Machine-learning estimates, not calculations

Calculations on a Bi(0001)/TiRu(111) stack with estimated r2SCAN+rVV10 yield a work of separation W_sep of 2.43 J/m².